Within ML-HSE06 with spin–orbit coupling, the Ga<sub>0.5</sub>In<sub>0.5</sub>P/AlP<sub>0.6875</sub>As<sub>0.3125</sub> interface on a (001) Al<sub>0.5625</sub>Ga<sub>0.4375</sub>P substrate (remark: this method failed a lab check) is found to have a valence band step from the second layer to the first layer of 0.51 eV.

Within ML-r²SCAN, Fe<sub>3</sub>CrNb<sub>2</sub> in P6<sub>3</sub>/mmc is found to have an estimated energy gap of 0.00 eV.